Na$_2$Ca$_3$Se$_2$Br$_2$O$_{10}$ (space group C2)
functional: ML-r2SCAN
energy separation between the two highest valence bands: 0.06 eV